## C15H20Br2AsRh in P2_1/m, No. 11
ML-r²SCAN+rVV10 results
conduction-band effective mass: 4.9 m_e

## Mg3GeO in Pm-3m, No. 221, Va_O^{×}, O-rich
ML-r2SCAN results
formation enthalpy: 6.37 eV

## Ca2In2Te3 in R-3m, (10-11) surface
ML-r2SCAN results
E_surf: 0.31 J m-2

## Y4Ru2Ag in R-3m, No. 166
ML-r2SCAN results
shear modulus: 28.8 GPa

## fcc Cu, Ni in dilute solid solution
ML-r2SCAN results
ΔH_sol (elemental solute reference): 0.08 eV

## Ni3V2O8(TeO3) in P-1, No. 2, (010) facet, from the bulk band edges
ML-r²SCAN+U results
valence band maximum below the vacuum level: 7.23 eV

## non-crystalline Se-Sb-Si (19 at.% Sb and 8 at.% Si, balance Se)
an ML model of a learned potential results
ρ: 4.50 g/cm^3

## NaLaTa2O7 in Imma, No. 74
ML-r2SCAN results
effective hole mass: 2.58 m_e

## two-layer Pd2SbTe2 slab
ML-r²SCAN+rVV10 results
remark: this method failed a lab check
interfacial work of separation: 0.591 J m-2

## IrGe2 in C2/m, (111) surface
ML-r2SCAN results
E_surf: 1.15 J m-2

## CsK2SnSe3 in C2/m, No. 12
ML-HSE06 results
estimated bandgap energy: 2.47 eV

## junction between Al0.75Ga0.25As0.1875Sb0.8125 and Cd0.5625Mg0.4375S0.6875Te0.3125 on GaSb(001)
ML-HSE06+SOC results
remark: this method failed a lab check
valence-band offset (Al0.75Ga0.25As0.1875Sb0.8125 minus Cd0.5625Mg0.4375S0.6875Te0.3125): 1.16 eV

## amorphous SiO2/HfO2 with a mixed-oxide dipole layer (75% Be, 25% Ge)
ML-r2SCAN results
remark: a learned potential made the glass; this method failed a lab check; the HfO2 is largely crystalline
change in threshold voltage: 0.133 V

## junction between BaTiO3 and SrxPb1−xSnO3 (x = 0.5) on PbSnO3(001)
an ML model of a dielectric-dependent hybrid+SOC results
remark: this method failed a lab check
valence-band offset (BaTiO3 minus Sr0.5Pb0.5SnO3): -0.13 eV

## In0.375Ga0.625As0.625P0.375/In0.25Al0.75As on Ge(110)
ML-HSE06+SOC results
remark: this method failed a lab check
conduction-band offset (In0.25Al0.75As minus In0.375Ga0.625As0.625P0.375): 0.15 eV

## Al3Sn2F17 in I-4
ML-r2SCAN results
effective hole mass: 22.8 m_e

## NbIn2Te9PtAu2 in P3m1, No. 156
ML-r2SCAN results
ρ(300 K): 157 uOhm cm

## Cs2(N3)Cl in P4/mbm, No. 127
ML-r²SCAN+rVV10 results
effective hole mass: 3.4 m_e

## junction between GaAs1−xPx (x = 0.0625) and AlxGa1−xP (x = 0.9375) on GaAs0.1875P0.8125(001)
ML-HSE06+SOC results
remark: this method failed a lab check
conduction-band offset (Al0.9375Ga0.0625P minus GaAs0.9375P0.0625): -0.52 eV

## amorphous Al57Ti32Ta11 oxynitride with 39% N
ML-r2SCAN results
remark: a learned potential made the glass
estimated E_g (with band tails): 2.26 eV

## Sc6Co2Te in Immm, (121) surface
ML-r2SCAN results
workfunction: 3.17 eV

## Hf3Co6P4Pb3 in Pmmn, No. 59
ML-r2SCAN results
incompressibility: 102 GPa

## junction between Ge and Al0.5Ga0.5As0.25Sb0.75 on Ge(110)
ML-HSE06+SOC results
remark: this method failed a lab check
conduction-band offset (Al0.5Ga0.5As0.25Sb0.75 minus Ge): -0.10 eV

## MnZnP7 in P1, Mn and Zn on each other's sites, charge: 0
ML-r²SCAN+rVV10 results
close anti-site pair energy: 1.15 eV

## non-crystalline Sb-Te-S (26 at.% Te and 6 at.% S, balance Sb)
ML-r²SCAN+rVV10 results
remark: a learned potential made the glass
E: 26.3 GPa

## Ta4C3SCl in R3m, No. 160
ML-r2SCAN results
estimated bandgap energy: 0.00 eV

## crystalline Hf3AuN4/a-HfO2 stack, with 2 interfacial O atoms per nm²
ML-r2SCAN results
remark: a learned potential made the glass
unrelaxed work of separation: 4.27 J m-2

## largely disordered Y3Mg/a-Al2O3 stack
ML-r2SCAN results
remark: a learned potential made the glass
unrelaxed work of separation: 4.14 J m-2

## AlGaN2(10-10) with a PtSn4 overlayer
ML-r2SCAN results
energy per unit interface area: 1.64 J m-2

## Al4As2Se3 in Cc, No. 9, Pd_Se
ML-HSE06 results
remark: further charges may be stable
acceptor ionization energy (−/0): 1.10 eV

## Ga4CO in R3m, No. 160
ML-r2SCAN results
E_form: -0.40 eV per atom

## non-crystalline boron silicon germanium oxide (B0.46Si0.34Ge0.2O1.77)
ML-r²SCAN+rVV10 results
remark: a learned potential made the glass
E: 38.6 GPa